ML-DD-RSH-CAM with spin-orbit coupling predicts that Fe1 Sb4 Sc3 (I-42m) has a predicted E_g of 0.50 eV.
ML-r²SCAN+rVV10 gives amorphous As24Te50S26 (remark: a learned potential made the glass) a density ρ of 4.76 g/cm^3.
ML-r²SCAN+rVV10 gives Tl2SrBr4 (C2/m) a hole effective mass of 1.43 m_0.
ML-r²SCAN predicts that Cs4KTi2Tl3F18 (C2/m) has a hole effective mass of 4.8 m_0.
ML-r²SCAN+U on a learned potential's paths predicts that Bi vacancy migration in Bi5 Mo2 O12 (C2) (ion charge: 3, path: the easiest) has a migration barrier of 1.65 eV.
ML-r²SCAN gives Ir3 Ni2 Pd4 (Pnc2) a predicted E_g of 0.00 eV.
ML-r²SCAN gives the (10-17) Al2 Mn4 Pd1 surface (R-3m) an E_surf of 1.57 J/m^2.
ML-r²SCAN+rVV10 gives the (0001) surface of SnAs2S2 (P-3m1) an E_surf of 0.16 J/m^2.
ML-r²SCAN predicts that the (11-20) Al24 Hf3 N25 Sn15 surface (P3m1) has an electron work function of 4.04 eV.
ML-HSE06 predicts that Ag2In2TeSe3 (P21) (remark: without LO-TO splitting) has a highest-frequency Γ mode without LO–TO splitting of 210 1/cm.
ML-r²SCAN+rVV10 predicts that TmBiTe3 (R-3m) (remark: 4f levels left out) has a predicted E_g of 1.22 eV.
ML-r²SCAN+rVV10 gives the Pt(001)/CaZrO3(001) interface (remark: this method failed a lab check) a W_sep of 1.58 J/m^2.
ML-r²SCAN+rVV10 predicts that the (010) surface of LaPt2Ga3 (Cmcm) has an electron work function of 3.98 eV.
ML-r²SCAN predicts that In4 Sb6 Ti3 V6 (P1) has a formation energy per atom of -0.28 eV per atom.
ML-r²SCAN predicts that amorphous B0.48Y0.22Ti0.2Zr0.1Ox (remark: a learned potential made the glass) has a static relative permittivity of 12.7.
ML-r²SCAN+rVV10 gives C4H2CdN2O2 (C2/c) a formation energy per atom of -0.33 eV per atom.
ML-r²SCAN+rVV10 predicts that the (100) surface of SbIn4Se3 (Pm-3m) has an E_surf of 0.42 J/m^2.
ML-r²SCAN gives the Nb3Ni/a-HfSiO4 interface (remark: a learned potential made the glass; this method failed a lab check) an effective metal work function of 4.12 eV.
ML-r²SCAN predicts that a neutral S vacancy in La2VNi7GeS21 (Fmm2) (S-rich) has an E_f of 0.80 eV.
ML-r²SCAN gives Ca1 Mg2 O6 Te1 (P1) (remark: without LO-TO splitting) a highest-frequency Γ mode without LO–TO splitting of 723 1/cm.
ML-HSE06 with spin–orbit coupling predicts that an In0.75Ga0.25As0.75Sb0.25/AlxGa1−xSb (x = 0.6875) heterostructure, coherently strained to (001)-oriented GaSb (remark: this method failed a lab check) has a conduction band discontinuity ΔE_c (positive if higher in the second layer) of 1.29 eV.
ML-r²SCANh predicts that Cd1 In1 Na1 O8 Zn5 (Immm) has a predicted E_g of 1.86 eV.
ML-r²SCAN predicts that the Na–C antisite pair in C6 Cs2 N9 Na1 (P6_3/m) (charge: 0) has a ΔE for site exchange of a nearby atom pair of 3.07 eV.
ML-r²SCAN gives amorphous Ga–Si–Se (71 at.% Ga, 25 at.% Si and 4 at.% Se) (remark: a learned potential made the glass) a static relative permittivity of 19.1.